Estimated by a model fitted to DFT

With estimated r2SCAN+rVV10, we obtain for P63/mmc MnAs(10-10) on P-4m2 AlInAs2(001) [zincblende (100)] (remark: this method failed a lab check: work of separation) a W_sep of 0.88 J/m2.
Calculations on zirconium diboride (10-11) on a tin (100) substrate with estimated r2SCAN+rVV10 yield a W_sep of 1.97 J/m2.
With estimated r2SCAN+rVV10, we obtain for thallium (0001) on top of strontium oxide (110) (remark: this method failed a lab check: a work of adhesion's change between two substrates) a W_sep of 0.87 J/m2.
With estimated r2SCAN+rVV10, we obtain for titanium (0001) on an YGa2 (10-11) substrate a W_sep of 3.1 J/m2.